Rough figures, taken from calculations and perturbed at random

crystal; symmetry; case; theory; remark; result
4H-SiC; P63mc; B-on-C substitution adjacent to the F_i defect; approximate HSE06; B_C–F_i(+4) may not be converged; energy lowering upon pairing, B_C(+1) + F_i(+1) + 2 h⁺ → B_C–F_i(+4) 2.56 eV
2H-WS2; P63/mmc; Cl_S-V_W pair; approximate HSE06; -; binding energy of the pair in charge state 0 2.04 eV
rock-salt MgO; -; sodium at a magnesium site beside boron replacing a magnesium atom; approximate HSE06; -; binding energy (positive if they attract) (B_Mg(+1) + Na_Mg(-1) → B_Mg–Na_Mg(0)) 0.69 eV
sapphire (Al2O3); -; Hf_Al-V_Al complex; approximate HSE06; v_Al can rearrange into a lower defect; binding energy (positive if they attract) (between neutral defects) 6.48 eV
alpha-GaN; -; nearest-neighbour pair of the Ga vacancy and the C-on-Ga substitution; approximate HSE06; -; binding energy associated with C_Ga(+1) + v_Ga(-1) → C_Ga–v_Ga(0) 2.01 eV
ZnTe; F-43m; Se_Te–V_Te pair in the 0 charge state, zinc-blende; approximate r2SCAN; -; energy barrier for diffusion (excluding formation) (in all three dimensions) 2.12 eV
orthorhombic YF3; -; diffusing Ar interstitials [0]; approximate r2SCAN; In r2SCAN another form that isn't compact lies up to 0.2 eV below the one that the barrier counts from; kinetic barrier to long-range diffusion (along [0 1 0]) 0.05 eV
C-type Y2O3; -; Al_Y-Ge_Y pair; approximate HSE06; the host may rearrange around Al_Y–Ge_Y(+3); complex binding energy, Al_Y(+2) + Ge_Y(+1) → Al_Y–Ge_Y(+3) 0.47 eV
ZrO2; P21/c; Si_Zr + V_Zr complex, q = -4, monoclinic; approximate r2SCAN; -; migration barrier (within the (0 1 -1) plane) 4.81 eV
tetragonal SrTiO3; -; interstitial Cu atoms with charge +1; approximate r2SCAN; -; migration barrier (in all three dimensions) 1.14 eV
monoclinic HfO2; P21/c; Ca on Hf's site next to Ti on Hf's site; approximate HSE06; -; energy lowering upon pairing, Ca_Hf(-2) + Ti_Hf(-1) → Ca_Hf–Ti_Hf(-3) -0.5 eV
wurtzite AlN; -; nearest-neighbor pair of a N vacancy and a Sc atom occupying an Al site; approximate HSE06; -; binding energy at E_F = the valence band's top 0.23 eV